Machine-learning estimates, not calculations

Compound & Symmetry & Case & Functional & Result \\
\hline
monoclinic zirconia & #14 & tellurium–vacancy defect pair (Te$_\text{O}$–Vac$_\text{O}$) & ML-HSE & binding energy (positive if they attract) (between neutral defects) 0.89 eV \\
cubic carbon & #227 & vacancy–fluorine defect pair (Vac$_\text{C}$–F$_\text{i}$) & ML-predicted HSE & binding energy (positive if they attract) (v_C(+2) + F_i(-1) → v_C–F_i(+1)) 5.55 eV \\
alpha-alumina & - & antimony–scandium defect pair (Sb$_\text{Al}$–Sc$_\text{Al}$) & surrogate HSE & binding energy (positive if they attract) (between neutral defects) 0.31 eV \\
orthorhombic hafnium oxide & #29 & sulfur–hydrogen defect pair (S$_\text{O}$–H$_\text{i}$) & estimated HSE & binding energy (positive if they attract) (S_O(+4) + H_i(+1) → S_O–H_i(+5)) -0.34 eV \\
bixbyite indium oxide & #206 & phosphorus–sodium defect pair (P$_\text{O}$–Na$_\text{i}$) & surrogate HSE & binding energy (positive if they attract) (P_O(+1) + Na_i(+1) → P_O–Na_i(+2)) -0.09 eV \\
hexagonal gallium nitride & - & iodine–tin defect pair (I$_\text{N}$–Sn$_\text{Ga}$) & ML-predicted HSE & binding energy (positive if they attract) (I_N(+2) + Sn_Ga(+1) → I_N–Sn_Ga(+3)) -1.35 eV \\
MgO & Fm-3m & Li on Mg's site next to N on O's site & estimated HSE & binding energy (positive if they attract) (Li_Mg(0) + N_O(+4) → Li_Mg–N_O(+4)) 2.52 eV \\
3C-silicon carbide & - & germanium–magnesium defect pair (Ge$_\text{Si}$–Mg$_\text{C}$) & surrogate HSE & binding energy (positive if they attract) (Ge_Si(0) + Mg_C(+3) → Ge_Si–Mg_C(+3)) 0.31 eV \\
rutile SnO2 & P42/mnm & In on Sn's site next to Mg on Sn's site & ML-estimated HSE & binding energy (positive if they attract) (between neutral defects) 1.04 eV \\
rutile germanium dioxide & #136 & aluminum–lanthanum defect pair (Al$_\text{Ge}$–La$_\text{Ge}$) & ML-estimated HSE & binding energy (positive if they attract) (Al_Ge(-1) + La_Ge(0) → Al_Ge–La_Ge(-1)) 0.37 eV \\
quartz (silica) & #154 & calcium–beryllium defect pair (Ca$_\text{Si}$–Be$_\text{i}$) & ML-HSE & binding energy (positive if they attract) (Ca_Si(-2) + Be_i(+2) → Ca_Si–Be_i(0)) 4.14 eV \\
InGaZnO4 & P2/m & Ta on Zn's site next to interstitial N, an ordered alloy & estimated HSE & binding energy (positive if they attract) (Fermi level at the valence band's top) -2 eV \\
molybdenite (molybdenum disulfide) & #194 & gallium–lithium defect pair (Ga$_\text{S}$–Li$_\text{Mo}$) & surrogate HSE & binding energy (positive if they attract) (Ga_S(0) + Li_Mo(-2) → Ga_S–Li_Mo(-2)) 1.48 eV \\
HfZrO4 & Pc & Ag on Hf's site next to W on Zr's site, an ordered alloy & surrogate HSE & binding energy (positive if they attract) (Fermi level at the conduction band's bottom) -0.98 eV \\
beta-silicon nitride & #176 & silicon–tin defect pair (Si$_\text{N}$–Sn$_\text{Si}$) & surrogate HSE & binding energy (positive if they attract) (Si_N(-1) + Sn_Si(-2) → Si_N–Sn_Si(-3)) 0.51 eV \\
zincblende indium phosphide & #216 & fluorine–zinc defect pair (F$_\text{P}$–Zn$_\text{In}$) & ML-estimated HSE & binding energy (positive if they attract) (F_P(0) + Zn_In(-1) → F_P–Zn_In(-1)) 0.36 eV \\